We used a machine-learned model to estimate what the named method would give for every value below; these are not calculations or measurements. Some random noise has been added.

In ML-estimated r2SCAN, the work of adhesion (energy per area to part the interface into relaxed surfaces, leaving the impurity where the energy is lower) associated with Al(001) bonded to B-ended AlB2(0001) (aluminium diboride structure) with 1.1e15 B atoms per square centimetre in between (remark: not checked against measurements) is 1.8 J/m2.
We report the ML-estimated r2SCAN relaxed interfacial work of separation for the Sb(0001)/TiO2(110) (rutile structure) stack with 7.3 atoms/nm² of O between the layers (remark: not checked against measurements) as about 1.31 J/m2.
At the ML-estimated r2SCAN level, the relaxed separation work (lower of the values for leaving the impurity on the film or on the substrate) for TiN(001) on La-ended X1 oxyorthosilicate-type La2SiO5(010) with 0.42 ML of C where the two meet (remark: not checked against measurements) is 0.63 J/m².
For a film of Au(111) on rutile-type SnO2(101) with an amount of Si equivalent to 0.13 ML at the interface (remark: this method failed a lab check: a work of adhesion's change between two substrates), ML-estimated r2SCAN+rVV10 gives the relaxed work of separation as 0.4 J/m².
For Fe(110) deposited over 6.9e14 Mn atoms per square centimetre on α-MoB-type MoB(112) (remark: this method has passed no lab check, and failed one on pairs that react), the ML-estimated r2SCAN+rVV10 interfacial work of separation (both surfaces relaxed, impurity retained by the one that binds it more strongly) is about 5.08 J/m2.
[ML-estimated r2SCAN] The work of adhesion (energy per area to part the interface into relaxed surfaces, leaving the impurity where the energy is lower) for Ag(111) bonded to rock salt-type TiN(001) with C at 0.36 monolayer coverage in between (remark: not checked against measurements) is about 1.1 J/m2.
ML-estimated r2SCAN+rVV10 | the interface between Ru(0001) and B-ended ZrB2(0001) (aluminium diboride structure) containing 7.7e14 C atoms per square centimetre (remark: this method has passed no lab check, and failed one on pairs that react) | relaxed film-substrate work of separation | about 4.7 J/m2
The table lists the ML-estimated r2SCAN+rVV10 work of separation for In(101) deposited over B at a dose of 1.1e15 cm^-2 on FeSi-type RhSi(110) (remark: this method has passed no lab check, and failed one on pairs that react) as about 1.5 J/m2.
The work of separation (relaxed separated slabs minus the joined interface, per unit area, with the impurity on its preferred side) that ML-estimated r2SCAN+rVV10 assigns to Pd(111)/CaO(110) (rock salt structure) with 0.80 ML of S between film and substrate (remark: this method failed a lab check: a work of adhesion's change between two substrates) is 1.3 J/m2.
